Estimated by a model fitted to DFT

1. Pbcm TlF(100) on top of Pnma CaTiO3(001): ML-r2SCAN+rVV10 interfacial work of separation 0.35 J/m²
2. Al(001)/Pd2Si(10−11) (Fe2P type) stack: ML-r2SCAN+rVV10 (remark: this method has passed no lab check, and failed one on pairs that react) interfacial work of separation 2.78 J/m²
3. Ir(111) on TiO2-ended BaTiO3(001) (cubic perovskite structure): ML-r2SCAN+rVV10 (remark: this method failed a lab check: a work of adhesion's change between two substrates) interfacial work of separation 1.71 J/m²
4. I-43d Y2C3(110) on P4/nmm AgLaOS(001): ML-r2SCAN+rVV10 (remark: this method failed a lab check: work of separation) interfacial work of separation 2.32 J/m²
5. P4/mmm CoPt(001) on top of P3_121 BaZnO2(01-12): ML-r2SCAN+rVV10 (remark: this method failed a lab check: work of separation) interfacial work of separation 1.82 J/m²
6. Pm-3m YPd3(110) on C2/m Ga2O3(100): ML-r2SCAN+rVV10 (remark: this method failed a lab check: work of separation) interfacial work of separation 1.46 J/m²
7. I-42d ZnSnAs2(110) on top of Pnma PbBi2S4(001): ML-r2SCAN+rVV10 interfacial work of separation 0.8 J/m²
8. Pm-3n Nb3Ge(100) on top of Fm-3m Co(110): ML-r2SCAN+rVV10 interfacial work of separation 3.95 J/m²
9. Cmcm NbB(001) on P63/mmc Be(0001): ML-r2SCAN+rVV10 interfacial work of separation 3.66 J/m²
10. P-3m1 Co2AlSi2(11-20) on top of Pm-3n V3Si(100): ML-r2SCAN+rVV10 interfacial work of separation 4.23 J/m²
11. P4_2/mnm MoO2(101) on top of Pnma NdBO3(100): ML-r2SCAN+rVV10 (remark: this method failed a lab check: work of separation) interfacial work of separation 1.6 J/m²
12. Fm-3m BaS(100) on top of Fm-3m NaCl(100): ML-r2SCAN+rVV10 interfacial work of separation 0.29 J/m²
13. P4/mmm FePd(001) on top of P6_3/mmc RhTe(10-11): ML-r2SCAN+rVV10 interfacial work of separation 3.19 J/m²
14. Fm-3m LiF(100) on top of Fm-3m Rb2TeCl6(100): ML-r2SCAN+rVV10 interfacial work of separation 0.14 J/m²
15. Y(0001)/Ti-ended Ti3SiC2(0001) (312 MAX type) stack: ML-r2SCAN+rVV10 (remark: this method has passed no lab check, and failed one on pairs that react) interfacial work of separation 3.04 J/m²
16. Pnma CoB(110) on Fm-3m NaCl(100): ML-r2SCAN+rVV10 (remark: this method failed a lab check: work of separation) interfacial work of separation 0.76 J/m²